Estimates, from a fitted model

Ho3Cd5Ag6's ML-estimated atomic volume is 21.1 Å³ per atom.
% LuCdPd0.12Cu3.88: ML-estimated volume per atom = 15.3 Å³/atom